Machine-learning estimates, not calculations

silver subfluoride (01-11) [P-3m1] on chromium germanium telluride (0001) [R-3] was studied in ML-estimated r²SCAN+rVV10 (remark: this method failed a lab check: work of separation), where its W_sep equals 0.58 J/m².